Task: estimate the ML-r²SCAN+rVV10 result for triclinic Ge2Te2I [No. 2].
Answer: predicted band-gap energy 0.62 eV

Task: estimate the ML-r²SCAN result for cubic Ba2NiTeO6 [No. 225].
Answer: average linear thermal expansivity at T = 300 K 11.3 10⁻⁶/K

Task: estimate the ML-r²SCAN result for the (201) face of orthorhombic ZnRuO4 [No. 65].
Answer: work function 6.44 eV

Q: What does ML-r²SCAN give for the (0001) face of rhombohedral Gd8In2ReO17 [No. 166]?
A: The surface energy γ is 0.90 J m⁻².